Surrogate-model predictions

estimated r²SCAN+rVV10 predicts that Zn (0001) with a FeAl6 (111) overlayer has a work of separation of 1.53 J/m².
estimated r²SCAN+rVV10 predicts that rhombohedral BaTiO3 (11-20) with a SrY2O4 (001) overlayer has a work of separation of 1.55 J/m².
estimated r²SCAN+rVV10 gives Pmn21 Cu3AsS4(010) on R-3m TlBiS2(0001) a work of separation of 0.27 J/m².
estimated r²SCAN+rVV10 predicts that I4/mcm Zr2Si(101) on P4/mmm MnIr(112) has a work of separation of 4.11 J/m².
estimated r²SCAN+rVV10 predicts that I-4 ZnAl2Te4(100) on Fm-3m CrN(100) has a work of separation of 0.58 J/m².
estimated r²SCAN+rVV10 gives AlPO4 (0001) with a Ta (110) overlayer (remark: this method failed a lab check: work of separation) a work of separation of 1.98 J/m².
estimated r²SCAN+rVV10 gives CaO (100) with a HfGe2 (010) overlayer (remark: this method failed a lab check: work of separation) a work of separation of 0.87 J/m².
estimated r²SCAN+rVV10 gives Fd-3m NdMg2(110) on Fm-3m TiN(100) a work of separation of 1.61 J/m².
estimated r²SCAN+rVV10 predicts that BaMgF4 (010) with a SrRuO3 (100) overlayer (remark: this method failed a lab check: work of separation) has a work of separation of 1.15 J/m².
estimated r²SCAN+rVV10 gives MnGa (001) with an Y3Ge5 (011) overlayer a work of separation of 2.64 J/m².
estimated r²SCAN+rVV10 predicts that SmSF (001) with an InP (100) overlayer has a work of separation of 0.45 J/m².
estimated r²SCAN+rVV10 gives Bi2Te2Se (0001) with a Bi2GeTe4 (0001) overlayer a work of separation of 0.3 J/m².
estimated r²SCAN+rVV10 predicts that Fm-3m NiSi2(110) on P6/mmm YCu5(10-10) has a work of separation of 2.75 J/m².
estimated r²SCAN+rVV10 predicts that R-3m B13C2(01-12) on P63/mmc K3As(10-10) (remark: this method failed a lab check: work of separation) has a work of separation of 0.93 J/m².
estimated r²SCAN+rVV10 gives Be (0001) with a LaH2 (111) overlayer a work of separation of 2.05 J/m².
estimated r²SCAN+rVV10 predicts that YScO3 (100) with a LaTaO4 (001) overlayer has a work of separation of 1.7 J/m².
estimated r²SCAN+rVV10 gives hexagonal Co (0001) with a ZrMo2 (111) overlayer a work of separation of 4.74 J/m².
estimated r²SCAN+rVV10 predicts that Ti2AlN (0001) with a Cu3Au (111) overlayer has a work of separation of 4.23 J/m².
estimated r²SCAN+rVV10 gives Ru (10-10) with a V8N (100) overlayer a work of separation of 6.08 J/m².
estimated r²SCAN+rVV10 gives WTe2 (001) with a FePt (001) overlayer a work of separation of 1.44 J/m².
estimated r²SCAN+rVV10 predicts that Nd2O3 (01-11) with a NbPd3 (101) overlayer (remark: this method failed a lab check: work of separation) has a work of separation of 2.16 J/m².
estimated r²SCAN+rVV10 gives SrHCl (001) with a MnGa (001) overlayer (remark: this method failed a lab check: work of separation) a work of separation of 0.35 J/m².
estimated r²SCAN+rVV10 gives I4/mmm Pt2Si(100) on Fm-3m Cu(100) a work of separation of 3.1 J/m².
estimated r²SCAN+rVV10 predicts that KO (010) with a Pd13Te3 (100) overlayer (remark: this method failed a lab check: work of separation) has a work of separation of 0.92 J/m².